- CaCr₂F₈ (I422): ML-DFT-r2SCAN ε(0) 5.34
- Zn₃GaAlSe₆ (R3): ML-r²SCANh ε(0) 8.8
- Sc₃As₂PO₁₂ (P2₁): ML-DFT-r2SCAN ε(0) 10.8
- K₂AuP (Cmcm): ML-r²SCAN+rVV10 ε(0) 11.7